Estimates, from a fitted model

# ML-estimated characteristic Debye temperature [K]; ML-estimated thermal conductivity k [W/mK]; ML-estimated mean atomic volume [Å³]; ML-estimated formation enthalpy [eV/at.]
KBi | 130 4.20 39.1 -0.44
Cu4CdP2 | 270 18.0 14.43 -0.15
In5CoLu | 240 49.6 21.6 -0.29
SnPS | 250 2.20 22.7 -0.35
Cu2SnSeO2 | 260 1.57 15.79 -0.8
Ta1.93Rh2.07 (Im-3m) | 290 38.9 15.45 -0.48
TlAlTe2 | 150 0.61 30.8 -0.52
MgZn5Te6 | 220 4.06 28.9 -0.67